crystal  symmetry  functional  bulk modulus [GPa]
Hf3Zr21ZnHg7O4  C2  ML-r2SCAN  125
K2MgS2  C2/m  ML-r2SCAN+rVV10  26
Al6Ge2Te3Se  C2/m, no. 12  ML-r2SCAN+rVV10  39
Sn4Co2Ni  R-3m, no. 166  ML-r2SCAN  109
AuHg2Te3  Cc, no. 9  ML-r2SCAN  45
IrPbFe2O6  P-3m1, no. 164  ML-r2SCAN  138
Cu3NaSe2  I-42d, no. 122  ML-r2SCAN  50
Rb2MoOCl5  I4mm  ML-r2SCAN+U  14